Estimated by a model fitted to DFT

1. HfO$_2$ (hafnia) [P2$_1$/c], migration of the ruthenium interstitial, monoclinic, charge state +3: ML-predicted HSE06 hybrid DFT migration barrier 3.38 eV